Estimates for ideal, clean interfaces

compound, theory, remark, result
AlAs(110) grown on LaSeF(10-10), surrogate r2SCAN+rVV10, -, ideal work of separation (W_sep) 0.8 J/m^2
P4/mmm FeNi(101) on F-43m ScPtSb(110), surrogate r2SCAN+rVV10, this method failed a lab check: work of separation, ideal work of separation (W_sep) 2.7 J/m^2
Pm-3m NdHg(110) on R-3m CaCN2(01-12), surrogate r2SCAN+rVV10, this method failed a lab check: work of separation, ideal work of separation (W_sep) 1.1 J/m^2
Ba2Nb5O9(001) grown on MnPd(101), surrogate r2SCAN+rVV10, -, ideal work of separation (W_sep) 1.6 J/m^2
interface between Li(110) and SrVO3(110), surrogate r2SCAN+rVV10, "this method has passed no lab check, and failed one on pairs that react", separation work 1.8 J/m^2
TiIr3(100) grown on MgTi2O5(001), surrogate r2SCAN+rVV10, this method failed a lab check: work of separation, ideal work of separation (W_sep) 2.1 J/m^2
K3P(10-10) grown on trigonal SiO2(10-10), surrogate r2SCAN+rVV10, -, ideal work of separation (W_sep) 1.7 J/m^2
Sr3P2O8(0001) grown on AgInTe2(001), surrogate r2SCAN+rVV10, -, ideal work of separation (W_sep) 0.3 J/m^2